These calculated values have been blurred a little, so none is exact

hafnon, HfSiO4, vacant O site next to a V_O vacancy by approximate HSE06 -> +2/+1 transition level relative to the CBM (downward) 3.11 eV
baddeleyite (ZrO2), C at a site normally held by O and the Cl-on-O substitution side by side by approximate HSE06 (remark: a level of C_O–Cl_O may be missing) -> defect-pair binding energy for C_O(-2) + Cl_O(+1) → C_O–Cl_O(-1) 1.22 eV
bixbyite Y2O3, complex of O at an interstitial site and Ge at a site normally held by Y at nearest-neighbour separation by approximate HSE06 (remark: the host may rearrange around Ge_Y–O_i(+3)) -> transition level above valence band (+3/+2) 0.2 eV
alpha-Al2O3, Si on the Al sublattice immediately neighbouring substitutional Zn on the Al site by approximate HSE06 -> defect-pair binding energy for Si_Al(+1) + Zn_Al(-1) → Si_Al–Zn_Al(0) 0.84 eV
monoclinic Ga2O3, nearest-neighbor pair of a missing O atom and N at an O site by approximate HSE06 -> neutral complex dissociation energy 0.92 eV
molybdenite (MoS2) [P63/mmc], Se_S substitution next to a vacant S site by approximate HSE06 -> equilibrium binding energy at the valence band's top -0.22 eV
alpha-quartz SiO2 [P3221], first-neighbour pair formed by Zr on the Si sublattice and one Li atom in an interstitial position by approximate HSE06 -> +1/0 ionization level above the VBM 6.07 eV
monoclinic HfO2, one La atom in place of a host Hf atom as a nearest neighbour of the Cu_i defect by approximate HSE06 -> energy gain upon La_Hf(-1) + Cu_i(+2) → La_Hf–Cu_i(+1) 0.18 eV
rhombohedral LaAlO3 [R-3c], nearest-neighbor pair of a Si_Al substitution and a N atom occupying an O site by approximate HSE06 -> location of ε(+1/0) above the valence band edge 1.91 eV
BN, Mn interstitial with charge 0, hexagonal, unpaired electrons: 3 by approximate r2SCAN -> migration barrier (within the (0 0 1) plane) 0.11 eV
HfZrO4 [Pc], C_O-N_O pair, an ordered alloy by approximate HSE06 (remark: a level of C_O–N_O may be missing) -> ε(+1/0) − E_V 3.43 eV
diamond, Ge_C-Si_C pair by approximate HSE06 -> ε(+1/0) referenced to the valence band edge 0.76 eV
zinc-blende GaAs, interstitial Li atom and substitutional C on the As site side by side by approximate HSE06 -> binding energy with pair and constituents neutral 1.78 eV
4H-SiC, one B atom in place of a host C atom adjacent to B on the C sublattice by approximate HSE06 -> energy lowering upon pairing, B_C(0) + B_C(+1) → B_C–B_C(+1) 0.92 eV
quartz-type GeO2, Al_Ge substitution next to P substituting for Ge by approximate HSE06 -> binding energy of the pair in charge state +1 0.56 eV
silicon, N at an interstitial site and Ge substituting for Si on neighbouring sites by approximate HSE06 -> binding energy of the pair in charge state -1 0.16 eV